Neural-network predictions (not simulated directly):

- Pd2SiS4 (P4/nmm), sulfur diffusing interstitially, path: the easiest: ML-r2SCAN+rVV10 on a learned potential's paths Em 0.70 eV
- Cr2K3P3S12 (R3): ML-r2SCAN+rVV10 electron effective mass m* 11.0 m0
- PaP2O6F2(21-32) surface (P-3m1): ML-r2SCAN+rVV10 surface energy 0.51 J m-2
- ML PtSe2 contacted by As (01-12): ML-r2SCAN+rVV10 with HSE06 band edges (remark: this method failed a lab check) electron Schottky barrier 0.56 eV
- PtPd6Cr (P-1): ML-DFT (r2SCAN) predicted band gap Eg 0.00 eV
- Ge8H10Br2 (C2/c): ML-r2SCAN+rVV10 electron effective mass m* 0.48 m0
- CeK2CsF6 (R3): ML-hybrid DFT (HSE06) ion-clamped dielectric constant 1.99
- InP/Hg0.4375Zn0.125Mg0.4375S0.75Te0.25 interface, (110) orientation, at the in-plane lattice constant of Si: ML-HSE06 + SOC (remark: this method failed a lab check) conduction-band edge of Hg0.4375Zn0.125Mg0.4375S0.75Te0.25 above that of InP -0.21 eV
- Ca2Zn12NiO15 (P3m1), (11-20) surface: ML-DFT (r2SCAN) VBM depth below vacuum 4.84 eV
- BiNiTi2SO6(105) surface (P4mm), from the bulk band edges: ML-hybrid DFT (HSE06) VBM depth below vacuum 6.10 eV
- AlMg4AsSe4 (I-4): ML-DFT (r2SCAN) incompressibility 51.9 GPa
- amorphous Si58Mg21B11W10 oxide: ML-r2SCAN with HSE06's shift (remark: a learned potential made the glass; this method failed a lab check) predicted Tauc band gap 4.96 eV
- NiAl (110) on top of TiO2-terminated BaTiO3 (001) (cubic perovskite structure): ML-r2SCAN+rVV10 with HSE06 band edges electron Schottky barrier -0.04 eV
- Lu4CaO6 (C2/m): ML-DFT (r2SCAN) modulus of rigidity 79 GPa
- Zr6Ga3Si5Ni8Mo2 (P2/c): ML-DFT (LDA) incompressibility 192 GPa
- CuSiO3 (Pmma): ML-r2SCAN+U incompressibility 54 GPa